ML-DD-r2SCANH with spin-orbit coupling predicts that Ca$_{3}$Te$_{2}$O$_{9}$ in R$\bar{3}$c has an E$_{g}$^dir − E$_{g}$ (DD-r2SCANH) of 0.007 eV.